Surrogate-model predictions

Q: What does ML-HSE06 give for an O-on-N substitution neighboring an interstitial Cl atom in zincblende boron nitride?
A: The E_bind for O_{N} (q = +1) + Cl_{i} (q = +1) ⇌ (O_{N}-Cl_{i}) (q = +2) (positive means attraction) is -0.72 eV.

Q: What does estimated r²SCAN give for Te migration by the vacancy mechanism in ZrN (Fm-3m) (rock-salt, on Zr's site, paired with a vacancy of Zr)?
A: The migration barrier is 3.82 eV.

Q: What does ML-HSE06 give for an Al-on-Si substitution neighboring an Al-on-Si substitution in β-silicon nitride (remark: shallow levels aren't counted)?
A: The transition level ε(0/-1) measured from the VBM is 0.67 eV.

Task: estimate the surrogate HSE06 result for a B-on-Ge substitution neighboring a Li-on-Ge substitution in alpha-quartz germanium dioxide (P3121) (remark: shallow levels aren't counted).
Answer: transition level ε(-1/-2) measured from the VBM 2.83 eV

Task: estimate the estimated HSE06 result for a Ga-on-Si substitution neighboring a Si vacancy defect in 3C-silicon carbide (F-43m) (remark: shallow levels aren't counted).
Answer: transition level ε(+1/0) measured from the VBM 0.06 eV

Q: What does ML-predicted HSE06 give for a Lu-on-Hf substitution neighboring an Y-on-Hf substitution in hafnium oxide (Pca21)?
A: The E_bind for Lu_{Hf} (q = 0) + Y_{Hf} (q = +1) ⇌ (Lu_{Hf}-Y_{Hf}) (q = +1) (positive means attraction) is 0.75 eV.

Task: estimate the estimated HSE06 result for an In-on-Al substitution neighboring an Y-on-Al substitution in wurtzite aluminum nitride (P63mc).
Answer: E_bind for E_F at the VBM (positive means attraction) -0.07 eV

Task: estimate the estimated HSE06 result for C on W's site next to P on Se's site in 2H-WSe2 (P63/mmc) (remark: shallow levels aren't counted).
Answer: transition level ε(-1/-2) measured from the VBM 1.18 eV

Task: estimate the ML-estimated r²SCAN result for vacancy-mediated Ti diffusion on the Zn sublattice in zinc sulfide (F-43m) (zinc-blende, 2- charge state).
Answer: migration barrier 1.6 eV

Task: estimate the ML-estimated HSE06 result for an interstitial Li atom neighboring an O self-interstitial in beta-gallium oxide (C2/m).
Answer: E_bind for neutral pair from neutral constituents (positive means attraction) 1.56 eV

Q: What does ML-estimated HSE06 give for a Se-on-O substitution neighboring an interstitial H atom in HZO (Pc) (ordered alloy phase)?
A: The E_bind for Se_{O} (q = -2) + H_{i} (q = -1) ⇌ (Se_{O}-H_{i}) (q = -3) (positive means attraction) is 0.51 eV.

Task: estimate the surrogate HSE06 result for a Sr-on-Al substitution neighboring a Zn-on-Al substitution in theta-alumina.
Answer: E_bind for Sr_{Al} (q = +1) + Zn_{Al} (q = 0) ⇌ (Sr_{Al}-Zn_{Al}) (q = +1) (positive means attraction) 0.65 eV

Q: What does ML-predicted HSE06 give for Ag on Zn's site next to N on O's site in InGaZnO4 (P2/m) (an ordered alloy)?
A: The E_bind for Ag_{Zn} (q = -1) + N_{O} (q = -1) ⇌ (Ag_{Zn}-N_{O}) (q = -2) (positive means attraction) is -0.53 eV.

Q: What does ML-estimated r²SCAN give for Pd migration by the interstitial mechanism in Y3Al5O12 (Ia-3d) (garnet, charge +2)?
A: The migration barrier is 0.94 eV.

Q: What does ML-predicted r²SCAN give for interstitial Se (Se_{i}) diffusion in calcium fluoride (Fm-3m) (fluorite-type, 2- charge state)?
A: The migration barrier is 1.05 eV.

Task: estimate the ML-estimated r²SCAN result for S migration by the vacancy mechanism in Sc2O3 (Ia-3) (bixbyite, on O's site, paired with a vacancy of O, charge 0).
Answer: migration barrier 3.07 eV

Task: estimate the ML-estimated HSE06 result for an interstitial C atom neighboring an interstitial Na atom in α-quartz silica.
Answer: E_bind for C_{i} (q = 0) + Na_{i} (q = +1) ⇌ (C_{i}-Na_{i}) (q = +1) (positive means attraction) 0.48 eV

Q: What does ML-HSE06 give for Zr migration by the interstitial mechanism in SiGe (F-43m) (ordered zinc-blende, charge +2)?
A: The migration barrier is 1.99 eV.

Q: What does ML-estimated HSE06 give for a Sn-on-Ga substitution neighboring a W-on-Ga substitution in zincblende gallium arsenide (F-43m) (remark: shallow levels aren't counted)?
A: The transition level ε(+2/+1) measured from the VBM is 0.79 eV.

Task: estimate the surrogate HSE06 result for Mg on Ga's site next to Nb on Ga's site in wurtzite GaN (P63mc) (remark: shallow levels aren't counted).
Answer: transition level ε(+1/0) measured from the VBM 2.54 eV

Q: What does ML-predicted HSE06 give for an Al-on-In substitution neighboring an interstitial Mn atom in c-indium oxide (remark: shallow levels aren't counted)?
A: The transition level ε(+2/+1) measured from the VBM is 2.04 eV.

Q: What does ML-predicted HSE06 give for an Ag-on-Be substitution neighboring an Y-on-Be substitution in wurtzite beryllium oxide (remark: shallow levels aren't counted)?
A: The transition level ε(-2/-4) measured down from the CBM is 0.11 eV.

Q: What does surrogate r²SCAN give for interstitial vanadium diffusion in tin dioxide (P42/mnm) (rutile, 5+ charge state)?
A: The migration barrier is 0.61 eV.

Q: What does ML-HSE06 give for a Hf-on-Mo substitution neighboring a Na-on-Mo substitution in 2H-molybdenum disulfide?
A: The E_bind for Hf_{Mo} (q = -1) + Na_{Mo} (q = -1) ⇌ (Hf_{Mo}-Na_{Mo}) (q = -2) (positive means attraction) is 0.55 eV.

Task: estimate the ML-HSE06 result for Sb on Si's site next to a vacancy of O in HfSiO4 (I41/amd).
Answer: E_bind for Sb_{Si} (q = -1) + Vac_{O} (q = -2) ⇌ (Sb_{Si}-Vac_{O}) (q = -3) (positive means attraction) 2.22 eV

Task: estimate the ML-HSE06 result for Ca on La's site next to interstitial N in hexagonal La2O3 (P-3m1).
Answer: E_bind for Ca_{La} (q = -1) + N_{i} (q = +2) ⇌ (Ca_{La}-N_{i}) (q = +1) (positive means attraction) 0.72 eV

Task: estimate the estimated HSE06 result for a Mg-on-Ga substitution neighboring a Sn-on-In substitution in CuAu-I ordered GaInAs2 (ordered alloy phase).
Answer: E_bind for neutral pair from neutral constituents (positive means attraction) 0.9 eV

Q: What does ML-predicted HSE06 give for a Zr-on-Zn substitution neighboring an O self-interstitial in wurtzite zinc oxide (P63mc) (remark: shallow levels aren't counted)?
A: The transition level ε(+2/+1) measured down from the CBM is 0.46 eV.

Q: What does ML-estimated r²SCAN give for Ru migration by the interstitial mechanism in InP (F-43m) (zinc-blende, charge +2)?
A: The migration barrier is 1.38 eV.

Task: estimate the estimated r²SCAN result for interstitial Pt (Pt_{i}) diffusion in yttrium fluoride (Pnma) (orthorhombic, 4+ charge state).
Answer: migration barrier 2.38 eV

Task: estimate the ML-predicted HSE06 result for an interstitial vanadium atom neighboring an interstitial vanadium atom in diamond cubic silicon (Fd-3m).
Answer: E_bind for E_F at midgap (positive means attraction) 0.85 eV

Task: estimate the estimated HSE06 result for a Fe-on-Zr substitution neighboring a Nb-on-Zr substitution in monoclinic zirconia (P21/c) (remark: shallow levels aren't counted).
Answer: transition level ε(+1/0) measured from the VBM 1.07 eV